Surrogate-model predictions

{"compound": "Fm-3m HfN(100) on P21/m Nb2Se3(10-1)", "method": "ML-estimated r2SCAN+rVV10", "work per unit area to separate the interface into two free surfaces [J m⁻²]": 1.51}
{"compound": "P-62m Pd2Ge(11-21) on I4/mcm Ta5Ge3(110)", "method": "ML-estimated r2SCAN+rVV10", "work per unit area to separate the interface into two free surfaces [J m⁻²]": 3.65}
{"compound": "W2B(101) with an Y(0001) overlayer", "method": "ML-estimated r2SCAN+rVV10", "remark": "this method has passed no lab check, and failed one on pairs that react", "reversible work per unit area to separate the interface into two free surfaces [J m⁻²]": 3.7}
{"compound": "R-3m CdCN2(01-12) on R-3m NaInS2(10-14)", "method": "ML-estimated r2SCAN+rVV10", "work per unit area to separate the interface into two free surfaces [J m⁻²]": 0.46}
{"compound": "Fddd TiSi2(111) on P4/mmm CuAu(001)", "method": "ML-estimated r2SCAN+rVV10", "work per unit area to separate the interface into two free surfaces [J m⁻²]": 3.09}
{"compound": "Li2Se(110) (Fm-3m)/As2S3(010) (P2_1/c) interface", "method": "ML-estimated r2SCAN+rVV10", "work per unit area to separate the interface into two free surfaces [J m⁻²]": 0.42}
{"compound": "HfN(100) (Fm-3m)/Ir2Si(001) (Pnma) interface", "method": "ML-estimated r2SCAN+rVV10", "work per unit area to separate the interface into two free surfaces [J m⁻²]": 3.32}
{"compound": "BiOBr(001) (P4/nmm)/CaZn2P2(10-11) (P-3m1) interface", "method": "ML-estimated r2SCAN+rVV10", "work per unit area to separate the interface into two free surfaces [J m⁻²]": 0.39}